Machine-learning estimates, not calculations

crystal & theory & remark & work of separation [J/m²] \\
\hline
R-3m CsICl2(12-32) on I-42d AgGaSe2(110) & ML-estimated r²SCAN+rVV10 & - & 0.3 \\
FeSn (0001) (P6/mmm) on BaAgSb (10-10) (P6_3/mmc) & ML-estimated r²SCAN+rVV10 & this method failed a lab check: work of separation & 1.2 \\
CoGa3 (001) (P4_2/mnm) on Ag (111) (Fm-3m) & ML-estimated r²SCAN+rVV10 & - & 2.1 \\
Be (10-10) (P6_3/mmc) on GaSe (0001) (P6_3/mmc) & ML-estimated r²SCAN+rVV10 & this method failed a lab check: work of separation & 0.4 \\